Approximate values: calculated results with some random noise added.

For InAs/In0.8125Al0.1875As0.625Sb0.375 on InAs(001), approximate HSE06 with spin–orbit coupling gives the conduction band offset of the second layer with respect to the first layer as about 0.1 eV.
We consider the tin atom replacing silicon at film site 22, with 8 titanium and 2 silicon neighbours, in wide sample 4 of an amorphous Ti0.50Si0.50 contact to silicon, for which the approximate r2SCAN (VASP, relaxed) E_seg (bulk → site) is 0.65 eV.
Evaluating the conduction band offset of the film with respect to the substrate for the monoclinic AlGa3N4(010) [wurtzite (11-20)]/trigonal CaSb2O6(10-12) heterojunction with approximate r2SCAN+rVV10 with HSE06 band edges gives about 1.7 eV.
If you need the binding energy (neutral pair from neutral constituents, energy cost of separating the pair) for the F-Si pair (F_i–Si_Ga) in gallium mononitride (GaN) (remark: F_i can rearrange into a lower defect), approximate HSE06 hybrid DFT gives about 3.0 eV.
The entry for the vacancy-Si pair (V_As–Si_As) in gallium monoarsenide (GaAs) records the approximate HSE06 hybrid DFT E(2+/0) - E_VBM as about 0.55 eV.
The table lists the approximate r2SCAN+rVV10 with HSE06 band edges conduction band offset of the film with respect to the substrate for the zinc-blende ZnTe(110)/β-Mg2V2O7(001) heterojunction as about 1.44 eV.
The approximate HSE06 hybrid DFT functional places the binding energy (neutral pair from neutral constituents, energy cost of separating the pair) for the P-P pair (P_S–P_S) in 2H-moly disulfide (P63/mmc) (remark: P_S–P_S(0) has its parts in two layers) at about -0.47 eV.
For a system consisting of a substitutional Fe impurity (Al or Ga site) at the AlAs/GaAs(001) interface (1.56 × 10¹⁴ atoms per square centimeter), the approximate r2SCAN meta-GGA energy difference ΔE for Al-site substitution in the first AlAs atomic layer, measured from the main interface site is 0.09 eV.
For MoSeTe on In2Se3-oct (remark: unreliable, as it has next to no gap), the conduction band offset of the top layer with respect to the bottom layer at the approximate r2SCAN+rVV10 with HSE06 band edges level of theory is 1.55 eV.
Our approximate HSE06 hybrid DFT estimate of the E_CBM - E(2+/+) for the Zr-Si pair (Zr_Al–Si_Al) in aluminium nitride (AlN) is 2.08 eV.
Note that the approximate LDA (VASP) segregation energy per point defect for the Co Σ19(331) GB with F substituting for Co at the open site is -2.1 eV.
Here the E(+/-) - E_VBM for the O-H pair (O_i–H_i) in hexagonal lanthanum sesquioxide (P-3m1) is given by approximate PBE0 as about 2.1 eV.
We consider In0.125Al0.625Ga0.25N/Al0.8125In0.1875N on a (10−10) AlN substrate (remark: this method failed a lab check: barrier for holes), for which the approximate HSE06 with spin–orbit coupling valence band offset of the first layer with respect to the second layer is about 0.14 eV.
As for Mn dissolved in Pt at 700 K, the Gibbs energy of GB segregation with approximate r2SCAN meta-GGA comes out at about -0.01 eV.
System: the Sn-Cd pair (Sn_In–Cd_In) in indium monophosphide (InP); functional: approximate HSE06 hybrid DFT; binding energy (neutral pair from neutral constituents, energy cost of separating the pair): 1.74 eV.
Note on Sn migration by the interstitial mechanism in AlAs (F-43m, zinc-blende, charge +2): barrier to long-range migration in three dimensions with approximate HSE06 hybrid DFT is about 1.07 eV.
Approximate r2SCAN+rVV10 with HSE06 band edges conduction band offset of the film with respect to the substrate for the pyroxene-type BiGaO3(010)/rhombohedral AgScO2(0001) heterojunction: about -0.8 eV.
For the Al0.25Ga0.75As/GaAs(001) heterojunction, approximate r2SCAN meta-GGA gives the valence band offset of Al0.25Ga0.75As with respect to GaAs as -0.08 eV.
